Approximate values from a learned model for possibly hypothetical materials (not calculations):

hexagonal CoFe₂Sc₂O₇ (space group P6₃mc, hexagonal), (10-10) face by ML-r2SCAN+U -> surface formation energy 1.23 J/m2
orthorhombic Mn₃NbO₈ (space group Immm, orthorhombic) by ML-HSE06 -> predicted Eg 1.34 eV
orthorhombic La₂Ni₂Sb₁₉O₃₅ (space group Amm2, orthorhombic), (100) face by an ML model of the study of adsorption in HSE06+D4 (starting from r2SCAN+rVV10's structures) -> E_ads of CO (HSE06+D4) -0.42 eV
Ti4Co2Ag2Ir (space group P4/mmm), (221) surface by ML-r2SCAN -> work function Φ 4.02 eV